Rough figures, taken from calculations and perturbed at random

compound; space group; case; method; remark; result
α-GaN; -; Si substituting for Ga paired with Ge substituting for Ga; approximate DFT-HSE06; -; binding energy for Ge_Ga⁺ + Si_Ga⁺ ⇌ (Ge_Ga–Si_Ga)²⁺ (positive means attraction) -0.75 eV
c-Si; -; Ni interstitial defect paired with substitutional B; approximate DFT-HSE06; -; binding energy for B_Si⁻ + Ni_i⁰ + h⁺ ⇌ (B_Si–Ni_i)⁰ (positive means attraction) 0.57 eV
HfZrO4 (hafnium zirconium oxide); Pc, no. 7; La substituting for Hf paired with Al substituting for Hf, alloy in an ordered configuration; approximate DFT-HSE06; -; binding energy for EF at the CBM (positive means attraction) 0.12 eV
diamond-cubic Ge; Fd-3m, no. 227; O interstitial defect paired with substitutional N; approximate DFT-HSE06; -; binding energy for N_Ge⁻ + O_i⁰ ⇌ (N_Ge–O_i)⁻ (positive means attraction) 1.6 eV
cubic In2O3; -; Zn substituting for In paired with N substituting for O; approximate DFT-HSE06; -; binding energy for N_O⁴⁺ + Zn_In⁻ ⇌ (N_O–Zn_In)³⁺ (positive means attraction) 2.55 eV
ZB GaAs; -; In substituting for Ga paired with As on the Ga site; approximate DFT-HSE06; -; binding energy for As_Ga⁰ + In_Ga⁰ ⇌ (As_Ga–In_Ga)⁰ (positive means attraction) -0.22 eV
o-HfO2; Pca2_1, no. 29; Sc substituting for Hf paired with La substituting for Hf; approximate DFT-HSE06; -; binding energy for EF at the CBM (positive means attraction) -0.41 eV
α-quartz SiO2; -; native O interstitial paired with a native O interstitial; approximate DFT-HSE06; -; binding energy for O_i⁻ + O_i⁻ ⇌ (O_i–O_i)²⁻ (positive means attraction) 0.55 eV
cubic diamond (C); -; C vacancy paired with substitutional O; approximate DFT-HSE06; -; binding energy for O_C⁺ + v_C⁰ ⇌ (O_C–v_C)⁺ (positive means attraction) 4.84 eV
2H-MoS2; -; Ta substituting for Mo paired with N substituting for S; approximate DFT-HSE06; -; binding energy for N_S⁰ + Ta_Mo⁻ ⇌ (N_S–Ta_Mo)⁻ (positive means attraction) 0.15 eV
Si2N2O; Cmc21; F on O's site next to interstitial H; approximate DFT-HSE06; -; binding energy for F_O⁺ + H_i⁺ ⇌ (F_O–H_i)²⁺ (positive means attraction) -0.71 eV
zincblende GaSb; -; missing Sb atom paired with Ga on the Sb site; approximate DFT-HSE06; "Ga_Sb–v_Sb(-3) can rearrange into a lower defect; the host may rearrange around Ga_Sb–v_Sb(-3); Ga_Sb–v_Sb can rearrange into a lower defect; v_Sb(-1) can rearrange into a lower defect; v_Sb can rearrange into a lower defect"; binding energy for EF at the CBM (positive means attraction) 0.24 eV
zincblende InP; -; N substituting for P paired with Be substituting for In; approximate DFT-HSE06; -; binding energy for Be_In⁻ + N_P⁰ + 3 h⁺ ⇌ (Be_In–N_P)²⁺ (positive means attraction) 0.68 eV
HfSiO4; I4_1/amd, no. 141; missing Si atom paired with F substituting for O; approximate DFT-HSE06; "the host may rearrange around F_O–v_Si(+2); a lower state of F_O–v_Si(+2) may be missing; F_O–v_Si can rearrange into a lower defect; v_Si(+1) can rearrange into a lower defect; the host may rearrange around v_Si(+1); v_Si can rearrange into a lower defect"; binding energy for F_O⁺ + v_Si⁺ ⇌ (F_O–v_Si)²⁺ (positive means attraction) 3.94 eV
α-SnO; -; Na substituting for Sn paired with In substituting for Sn; approximate DFT-HSE06; -; binding energy for EF at the CBM (positive means attraction) -0.03 eV
monoclinic ZrO2; P2_1/c, no. 14; Ta substituting for Zr paired with Ge substituting for Zr; approximate DFT-HSE06; some electrons of Ge_Zr–Ta_Zr(-2) may be the host's own; binding energy for EF at the CBM (positive means attraction) 0.21 eV
h-BN; P63/mmc; Mg on B's site next to a vacancy of N; approximate DFT-HSE06; -; binding energy for EF at the VBM (positive means attraction) 3.19 eV
wurtzite ZnO; -; H interstitial defect paired with Al substituting for Zn; approximate DFT-HSE06; -; binding energy for Al_Zn⁺ + H_i⁺ ⇌ (Al_Zn–H_i)²⁺ (positive means attraction) -0.74 eV
InGaZnO4 (indium gallium zinc oxide); P2/m, no. 10; missing In atom paired with Li substituting for Zn, alloy in an ordered configuration; approximate DFT-HSE06; "Li_Zn–v_In(+1) can rearrange into a lower defect; the host may rearrange around Li_Zn–v_In(+1); a lower state of Li_Zn–v_In(+1) may be missing; Li_Zn–v_In can rearrange into a lower defect; the host may rearrange around v_In(0)"; binding energy for Li_Zn⁺ + v_In⁰ ⇌ (Li_Zn–v_In)⁺ (positive means attraction) 1.38 eV
θ-Al2O3; C2/m, no. 12; H interstitial defect paired with Mg substituting for Al; approximate DFT-HSE06; -; binding energy for EF at midgap (positive means attraction) 0.65 eV